# ML estimates for possibly hypothetical materials (not first-principles results)

At the ML-r²SCAN+rVV10 and r²SCAN level, Ba₃CdTe₄ (Cmmm, No. 65) shows a highest infrared-active longitudinal optical mode frequency of 145 cm⁻¹.
At the ML-r2SCAN meta-GGA level, Sr8O7(O2) (R3m) shows a highest infrared-active longitudinal optical mode frequency of 565 cm⁻¹.
At the ML-r²SCAN and r²SCAN+rVV10 level, ZnGaAlO₃Se (P1, No. 1) shows a highest infrared-active longitudinal optical mode frequency of 832 cm⁻¹.
At the ML-r²SCAN+rVV10 and r²SCAN level, Sc₂TeSe₂ (Fddd, No. 70) shows a highest infrared-active longitudinal optical mode frequency of 298 cm⁻¹.
According to ML-r²SCAN+U and HSE06, CsCrSeSO₈ (P-3, No. 147) has a highest infrared-active longitudinal optical mode frequency of 1099 cm⁻¹.
According to ML-r²SCAN+U and HSE06, C4H10CoKN2O7 (P2/c) has a highest infrared-active longitudinal optical mode frequency of 3641 cm⁻¹.
At the ML-r2SCAN meta-GGA level, InAg₃SnP₂Rh₃S₁₀ (P1, No. 1) shows a highest infrared-active longitudinal optical mode frequency of 517 cm⁻¹.
At the ML-r2SCAN meta-GGA level, AgInGeSe4 (Imma) shows a highest infrared-active longitudinal optical mode frequency of 240 cm⁻¹.
At the ML-r²SCAN+rVV10 and r²SCAN level, ZnIn₂Te₂S₂ (C2, No. 5) shows a highest infrared-active longitudinal optical mode frequency of 325 cm⁻¹.
At the ML-r²SCAN+U+rVV10 and HSE06 level, Rb₃Cr₂Cl₉ (P6₃/mmc, No. 194) shows a highest infrared-active longitudinal optical mode frequency of 379 cm⁻¹.
According to ML-r2SCAN meta-GGA, TeSe₃O₉ (Cc, No. 9) has a highest infrared-active longitudinal optical mode frequency of 932 cm⁻¹.
According to ML-r²SCAN and r²SCAN+rVV10, Al₂ScIn₃Se₆ (C2, No. 5) has a highest infrared-active longitudinal optical mode frequency of 407 cm⁻¹.
At the ML-r²SCAN+rVV10 and r²SCAN level, Y2ErIn3Se6 (C2/m) shows a highest infrared-active longitudinal optical mode frequency of 218 cm⁻¹.
At the ML-r2SCAN meta-GGA level, Zn2SnGeAs4 (I-4) shows a highest infrared-active longitudinal optical mode frequency of 268 cm⁻¹.
According to ML-r2SCAN meta-GGA, Na₂PtO₃ (C2/m, No. 12) has a highest infrared-active longitudinal optical mode frequency of 627 cm⁻¹.
At the ML-r2SCAN meta-GGA level, Bi2MgTiO6 (R3) shows a highest infrared-active longitudinal optical mode frequency of 711 cm⁻¹.
According to ML-r²SCAN+U+rVV10 and HSE06, InFeMo2Cl8O7 (Pmmn) has a highest infrared-active longitudinal optical mode frequency of 1032 cm⁻¹.
At the ML-r²SCAN+U and HSE06 level, HTe₃Se₆ (P1, No. 1) shows a highest infrared-active longitudinal optical mode frequency of 1283 cm⁻¹.
According to ML-r2SCAN meta-GGA, Be₂CO₄ (I-42d, No. 122) has a highest infrared-active longitudinal optical mode frequency of 1400 cm⁻¹.
According to ML-r2SCAN meta-GGA, SrZnPF (P4/nmm, No. 129) has a highest infrared-active longitudinal optical mode frequency of 389 cm⁻¹.
According to ML-r2SCAN meta-GGA, KZnF₃ (Pnma, No. 62) has a highest infrared-active longitudinal optical mode frequency of 497 cm⁻¹.
At the ML-r²SCAN and r²SCAN+rVV10 level, Na₂TeMo₃Se₃ (P-1, No. 2) shows a highest infrared-active longitudinal optical mode frequency of 314 cm⁻¹.
According to ML-r²SCAN and HSE06, Na₂RhF₆ (P-3m1, No. 164) has a highest infrared-active longitudinal optical mode frequency of 653 cm⁻¹.
At the ML-r²SCAN and r²SCAN+rVV10 level, SrLaPTe (R3m, No. 160) shows a highest infrared-active longitudinal optical mode frequency of 269 cm⁻¹.
According to ML-r2SCAN meta-GGA, CaSiAs₂ (I-42d, No. 122) has a highest infrared-active longitudinal optical mode frequency of 415 cm⁻¹.
At the ML-r²SCAN+rVV10 and r²SCAN level, Ga₅BiP₄ (I-4, No. 82) shows a highest infrared-active longitudinal optical mode frequency of 377 cm⁻¹.
According to ML-r2SCAN meta-GGA, Mg₂AlO₂N (Cmc2₁, No. 36) has a highest infrared-active longitudinal optical mode frequency of 882 cm⁻¹.
At the ML-r²SCAN+U and HSE06 level, Cs3Na3NbWF12 (Pna21) shows a highest infrared-active longitudinal optical mode frequency of 577 cm⁻¹.
At the ML-r²SCAN and r²SCAN+rVV10 level, Sr₄CaSe₅ (R-3m, No. 166) shows a highest infrared-active longitudinal optical mode frequency of 235 cm⁻¹.
According to ML-r²SCAN+U and HSE06, Li₉Mn₂Bi₃MoF₂₅ (Pna2₁, No. 33) has a highest infrared-active longitudinal optical mode frequency of 598 cm⁻¹.
According to ML-r²SCAN and r²SCAN+rVV10, NaAlP2S6 (P4/mnc) has a highest infrared-active longitudinal optical mode frequency of 630 cm⁻¹.
At the ML-r²SCAN and HSE06 level, CuZnW2O8 (P1) shows a highest infrared-active longitudinal optical mode frequency of 947 cm⁻¹.